Estimates, from a fitted model

Columns: ML-estimated band gap [electronvolts]; ML-estimated Debye temperature [K]
Ba3Bi2O7 0.92, 307
CdGeSe₄Tl₂ 1.46, 149
PbB2O3F2 5.58, 406
Rb₂NbAgO₄ 3.49, 201
Ag₀.₉₂Na₀.₀₈BiSSe [Fm-3m, cubic] 0.65, 178
Tb₄N₂O₃ 2.41, 371
Pb₀.₇Hf₀.₃Te₀.₅Se₀.₃₅S₀.₁₅ 0.50, 167
Si₀.₉Ga₀.₁ 0.98, 527
Gd₂Ti₂SiO₉ [C2/m, monoclinic] 3.74, 494
BrB₅PbO₉ 4.21, 372
BiSCl₀.₇I₀.₃ 1.72, 154
GdH₂BrO₅ 4.95, 302
LiCu₃ZrSe₄ 2.16, 228
Cs₂Cd₆S₇ 2.51, 192
DyAgTe₂ 1.17, 179
Cs₂Te₀.₉Se₀.₁Cl₆ 2.76, 142
Cs₀.₉₆Rb₀.₀₄LiBr₂ [Cmcm, orthorhombic] 6.69, 152
ZrIn2Cu2Ir4S13 1.12, 287
Ba2CrCu2S4 1.07, 281
Mn₀.₁₅Ni₀.₈₅I₂ 2.08, 135
GaAlS₂.₈₂Te₀.₁₈ 3.13, 312
KSbTe₂ 0.50, 163
CdSe₀.₇₆Te₀.₂₄ 1.49, 175
RbTm₃SiO₇ [Pna2₁, orthorhombic] 5.97, 406
Al₀.₉₈Ga₀.₀₂N [P6₃mc, hexagonal] 6.07, 946
Te₀.₉₇Al₀.₀₃ 0.33, 151
CaSb₂MoO₇ 3.24, 294
Co₀.₁₉₄Pt₀.₇₇₆S₂ 0.79, 286
Cs₃V₂AsTe₁₁ 0.59, 125
Sn₀.₂₅Ge₀.₇₅Se 0.99, 205
Yb₀.₄Tb₁.₆GdO₄Cl 3.10, 340
EuY₂Si₂H₃O₁₀ 3.96, 487